# Estimates from a network trained on simulations for materials that may not exist (not first-principles results)

## BaPbF$_{6}$ (R$\bar{3}$, #148), Al at the Pb position (AlPb), in the growth limit that most favours this defect
ML-r2SCAN with HSE06 band edges results
remark: further charges may be stable
formation energy with Fermi level in mid gap: 0.87 eV